Surrogate-model predictions

HfO2 (Pca21), single K interstitial adjacent to the Co interstitial / surrogate HSE06 (remark: shallow levels aren't counted) / +1/0 level, VBM-referenced 4.77 eV